La3Ir3Si (space group No. 12) by ML-DFT (r2SCAN) => interband ε2 (1.25 eV) 28
Mg6Al5N (space group No. 167) by ML-DFT (r2SCAN) => interband ε2 (1.25 eV) 45
LaNiIrZn (space group No. 160) by ML-DFT (r2SCAN) => interband ε2 (1.25 eV) 27
BaSr7Ga4Si4 (space group No. 38) by ML-DFT (r2SCAN) => interband ε2 (1.25 eV) 12
Zn2Fe2Pd3Pt2Au4 (space group No. 166) by ML-DFT (r2SCAN) => interband ε2 (1.25 eV) 30
Y5ScFe6 (space group No. 12) by ML-DFT (r2SCAN) => interband ε2 (1.25 eV) 26
CaPt2Mn (space group R-3m) by ML-DFT (r2SCAN) => interband ε2 (1.25 eV) 32
Ca2Ag5Ru2 (space group No. 123) by ML-DFT (r2SCAN) => interband ε2 (1.25 eV) 30